Estimates, from a fitted model

For each compound: ML-estimated work function φ [eV]; ML-estimated bulk modulus [GPa]; ML-estimated formation enthalpy [eV/atom]
LiErGe, 3.0, 68, -0.76
Rb2NbAgO4, 3.8, 36, -2.03
Na6SiCI3N, 3.6, 23, -0.77
CGe2SiTi2, 4.5, 150, -0.56
FePd2, 4.6, 180, -0.15
AlS, 5.6, 32, -1.22
CsMn2As2, 1.9, 28, -0.53
Sr0.36La0.64B6, 2.6, 170, -0.48
Sn0.92V0.08O2, 5.7, 210, -2.01
Ca3Ge2, 3.1, 46, -0.68
Mg0.4La0.6, 3.1, 31, -0.15
TlBi0.36Sb0.64Te2, 4.8, 35, -0.24
AgTe2, 5.0, 47, -0.05
Y5Si2.64Ge0.36, 3.1, 75, -0.85
Mg9Ge3N2, 3.8, 72, -0.51
EuSi, 2.8, 54, -0.72
AlSe, 5.4, 30, -0.98
In2Ni, 4.4, 90, -0.20
MnPt2 [P6/mmm], 5.1, 200, -0.41
Zn3Cr3N5, 4.2, 180, -0.52
SrZr0.99Nb0.01O3, 3.8, 150, -3.66
TlTe2Bi0.57Sb0.43, 4.7, 35, -0.25
Sm0.33Ca0.67Si6, 4.3, 90, -0.17
Ba2PH [R-3m], 2.7, 28, -0.96